Estimates for ideal, clean interfaces

P-62m CaP (10-10)/P2_1/c Ca3WO6 (10-1) interface by surrogate r²SCAN+rVV10 → work of separation (WoS) 2.06 J m-2
Pm-3m ZrRh3 (110)/Fm-3m Na2Se (110) interface by surrogate r²SCAN+rVV10 (remark: this method failed a lab check: work of separation) → work of separation (WoS) 1.35 J m-2
Im-3m Li(110) on Cmcm Ca3VN3(010) by surrogate r²SCAN+rVV10 (remark: this method failed a lab check: work of separation) → work of separation (WoS) 0.93 J m-2
Fm-3m BaTe (100)/Fm-3m CeO2 (110) interface by surrogate r²SCAN+rVV10 → work of separation (WoS) 0.59 J m-2
I4/m Ta4N5(001) on P4/mcc TaTe4(100) by surrogate r²SCAN+rVV10 → work of separation (WoS) 1.16 J m-2
P-3m1 Ta2C(01-11) on Fm-3m Rh(110) by surrogate r²SCAN+rVV10 → work of separation (WoS) 4.66 J m-2
Fm-3m Al(110) on P63/mmc Hf(10-11) by surrogate r²SCAN+rVV10 → work of separation (WoS) 3.37 J m-2
P6/mmm YSi2(10-10) on P6/mmm MgB2(10-11) by surrogate r²SCAN+rVV10 → work of separation (WoS) 2 J m-2